Formula; Functional; φ_Bn [eV]
TiO2-terminated BaTiO3(001)/Ga(010) interface; ML-r2SCAN+rVV10 with HSE06 band edges; -0.02
Cr(110) on SnO2(110) (rutile structure); ML-r2SCAN+rVV10 with HSE06 band edges; -0.44
MgF2(110)/CuZn(110) interface; ML-r2SCAN+rVV10 with HSE06 band edges; 2.89
BeO(10−10)/V(110) interface; ML-r2SCAN+rVV10 with HSE06 band edges; 4.79
RuAl(110) on Sc2Si2O7(111) (thortveitite structure); ML-r2SCAN+rVV10 with HSE06 band edges; 2.20
quartz-structured GeO2(0001)/Ca(001) interface; ML-r2SCAN+rVV10 with HSE06 band edges; 0.36
BP(110)/NiAl(110) interface; ML-r2SCAN+rVV10 with HSE06 band edges; 1.27
ZnO(10−10)/RuAl(110) interface; ML-r2SCAN+rVV10 with HSE06 band edges; -0.01
BeO(10−10)/Pb(111) interface; ML-r2SCAN+rVV10 with HSE06 band edges; 4.94
MgCO3(10−14)/Al(111) interface; ML-r2SCAN+rVV10 with HSE06 band edges; 2.08
Tl(0001) on SiC(11−20) (4H structure); ML-r2SCAN+rVV10 with HSE06 band edges; 1.54
AlF3(11−20)/Ga(010) interface; ML-r2SCAN+rVV10 with HSE06 band edges; 2.17
SnO2(100)/Bi(0001) interface; ML-r2SCAN+rVV10 with HSE06 band edges; -0.63
CuPd(110) on Zr-ended CaZrO3(010) (orthorhombic perovskite structure); ML-r2SCAN+rVV10 with HSE06 band edges; 2.66
YOF(0001)/Tl(0001) interface; ML-r2SCAN+rVV10 with HSE06 band edges; 2.44
LiCl(110)/Cu(111) interface; ML-r2SCAN+rVV10 with HSE06 band edges; 3.91
polar orthorhombic hafnia-structured ZrO2(210)/CuAu(101) interface; ML-r2SCAN+rVV10 with HSE06 band edges; 2.36
Ta2O5(100)/Rh(001) interface; ML-r2SCAN+rVV10 with HSE06 band edges; 1.36
SnO2(101)/Zn(0001) interface; ML-r2SCAN+rVV10 with HSE06 band edges; -0.25
SnO2(100)/RuAl(110) interface; ML-r2SCAN+rVV10 with HSE06 band edges; -0.36
La-terminated La2SiO5(010)/Au(001) interface; ML-r2SCAN+rVV10 with HSE06 band edges; 3.25
Ta(110) on ZnAl2O4(001) (spinel structure); ML-r2SCAN+rVV10 with HSE06 band edges; 1.91
MgTiO3(0001)/Pt(111) interface; ML-r2SCAN+rVV10 with HSE06 band edges; 3.32
La-terminated La2SiO5(010)/Cu(111) interface; ML-r2SCAN+rVV10 with HSE06 band edges; 2.51
ZnWO4(010)/Cr(110) interface; ML-r2SCAN+rVV10 with HSE06 band edges; 0.41
Li2O(111)/Cu(111) interface; ML-r2SCAN+rVV10 with HSE06 band edges; 5.14
NaCl(001)/Pt(001) interface; ML-r2SCAN+rVV10 with HSE06 band edges; 3.37
anatase-structured TiO2(101)/Al3Sc(111) interface; ML-r2SCAN+rVV10 with HSE06 band edges; 0.04
LaScO3(001)/Cu3Au(111) interface; ML-r2SCAN+rVV10 with HSE06 band edges; 2.68
La-terminated La2SiO5(010)/Ti(0001) interface; ML-r2SCAN+rVV10 with HSE06 band edges; 1.55
corundum-structured In2O3(11−20)/Tl(0001) interface; ML-r2SCAN+rVV10 with HSE06 band edges; -0.57
MgGa2O4(001)/Hf(0001) interface; ML-r2SCAN+rVV10 with HSE06 band edges; 0.65